Machine-learning estimates, not calculations

Crystal & Symmetry & Case & Theory & Result \\
\hline
zincite (ZnO) & - & nearest-neighbor pair of Ti on the Zn site and P replacing an O atom & ML-HSE06 & pair binding energy for a Fermi level at the valence band's top -1.25 eV \\
germanium & - & N_Ge-Ni_i pair & estimated HSE06 & neutral complex dissociation energy 0.56 eV \\
wurtzite AlN & - & Be on Al's site next to interstitial N & estimated HSE06 & charge-neutral pair binding energy 2.89 eV \\
β-Ga2O3 & C2/m & substitutional Sc on the Ga sublattice paired with Y in place of one Ga atom & surrogate HSE06 & binding energy for E_F pinned at the conduction band's bottom 0.05 eV \\
HfSiO4 & I41/amd & F on O's site next to Re on Hf's site & ML-HSE06 & binding energy (positive if they attract) (Fermi level at the conduction band's bottom) 0.05 eV \\
diamond cubic Si & - & silver at a silicon site paired with substitutional gold on the silicon sublattice & ML-predicted HSE06 & equilibrium binding energy at mid-gap 1.72 eV \\
zinc-blende GaAs & - & first-neighbour pair formed by Cu on the Ga sublattice and Li on the Ga sublattice & ML-HSE06 & fixed-charge binding energy (q = -4) -1.19 eV \\
crystalline InGaZnO4, with Ga and Zn ordered in rows & - & complex of Ge substituting for Zn and Si in place of one Zn atom & ML-predicted HSE06 & association energy for Ge_Zn(+2) + Si_Zn(+2) → Ge_Zn–Si_Zn(+4) -1.2 eV \\
Si2N2O & Cmc21 & Sc on Si's site next to interstitial Li & ML-predicted HSE06 & binding energy with pair and constituents neutral 6.02 eV \\
Cu2O & Pn-3m & interstitial Mn beside a Li atom occupying a Cu site & ML-HSE06 & binding energy (positive if they attract) (Li_Cu(0) + Mn_i(0) → Li_Cu–Mn_i(0)) 0.25 eV \\
monoclinic ZrO2 & - & nearest-neighbour pair of substitutional C on the Zr site and H at an interstitial site & ML-HSE06 & binding energy evaluated at the conduction band's bottom 1.22 eV \\
α-quartz SiO2 & - & Mg_Si-Cu_i complex & ML-predicted HSE06 & neutral-state association energy 7.02 eV \\
HfZrO4 & Pc & C on Hf's site next to interstitial K, an ordered alloy & ML-HSE06 & binding energy for all-neutral constituents 2.29 eV \\
2H-WS2 & P63/mmc & Se occupying one S site and one N atom in place of a host S atom side by side & ML-HSE06 & binding energy for N_S(0) + Se_S(0) → N_S–Se_S(0) -0.02 eV \\
cubic BN & - & nearest-neighbor pair of sulfur substituting for nitrogen and phosphorus replacing a boron atom & estimated HSE06 & pair binding energy for a Fermi level at the conduction band's bottom 2.77 eV \\
4H-SiC & P63mc & Mg_Si substitution next to a silicon atom occupying a carbon site & ML-HSE06 & energy lowering upon pairing, Mg_Si(-2) + Si_C(0) → Mg_Si–Si_C(-2) -0.3 eV \\
2H-MoS2 & P63/mmc & Cu at an interstitial site and the Cl-on-S substitution on neighbouring sites & ML-estimated HSE06 & energy gain upon Cl_S(+1) + Cu_i(+1) → Cl_S–Cu_i(+2) -0.35 eV \\
rhombohedral LaAlO3 & - & 1NN complex of Mn occupying one La site with Nb substituting for La & ML-predicted HSE06 & complex binding energy for total charge 0 0.49 eV \\
anatase TiO2 & - & complex of a vacancy on the oxygen site and a Cl_i interstitial & estimated HSE06 & binding energy (positive if they attract) (between neutral defects) 1.31 eV \\
zinc-blende GaP & - & vacancy on the Ga site beside F replacing a P atom & ML-HSE06 & binding energy for E_F pinned at mid-gap 3.23 eV \\
β-Si3N4 & P63/m & first-neighbour pair formed by the Al-on-Si substitution and the S-on-N substitution & ML-predicted HSE06 & binding energy for Al_Si(-1) + S_N(+1) → Al_Si–S_N(0) 0.86 eV \\
α-Al2O3 & - & Ba_Al-Be_Al complex & ML-predicted HSE06 & E_B (neutral) 1.79 eV \\
bulk 2H-WSe2 & - & 1NN complex of the Mo_W substitutional defect with Sr occupying one W site & estimated HSE06 & energy released by the reaction Mo_W(0) + Sr_W(0) → Mo_W–Sr_W(0) 0.1 eV \\
monoclinic HfO2 & - & W_Hf-W_Hf pair & ML-estimated HSE06 & binding energy of the complex formed via W_Hf(+1) + W_Hf(+2) → W_Hf–W_Hf(+3) -0.14 eV \\